Approximate values: calculated results with some random noise added.

Our approximate HSE06 estimate of the transition level above valence band (+2/+1) for Si on Al's site next to Ti on Al's site in alpha-Al2O3 (R-3c) is 3.54 eV.
We report the approximate HSE06 binding energy (positive if they attract) (between neutral defects) for S on O's site next to interstitial Li in monoclinic HfO2 (P21/c) (remark: some electrons of S_O–Li_i(0) may be the host's own; a level of S_O–Li_i may be missing) as 0.02 eV.
Result for 1L-PtTeSe/1L-MoSSe (remark: this method failed a lab check: barrier for holes), approximate r²SCAN+rVV10 with HSE06 band edges level, hole barrier from the lower sheet into the upper: 0.31 eV.
The segregation energy from the bulk that approximate r²SCAN (VASP, relaxed, spin orbit: False) assigns to In in a void on the film side of the a-Ti0.50Si0.50/Si interface (sample 21, site 2, coordinated by 2 Ti and 6 Si) is -0.8 eV.
For Na on Mg's site next to Ti on Mg's site in MgO (Fm-3m), the approximate PBE0 binding energy (positive if they attract) (Na_Mg(-1) + Ti_Mg(+1) → Na_Mg–Ti_Mg(0)) is about 0.7 eV.
